# Values estimated by a neural network for real and hypothetical materials

With ML-DFT (r2SCAN), we obtain for a dilute Sn impurity in lanthanum (La) [P63/mmc, #194] a solution energy relative to the elemental solute of -1.78 eV.
Calculations on an Al0.6875Ga0.3125P0.25Sb0.75/Ga0.8125Al0.1875As heterostructure on InP(001) with ML-HSE06 + SOC (remark: this method failed a lab check) yield a VBM of the first layer relative to the second layer of 0.23 eV.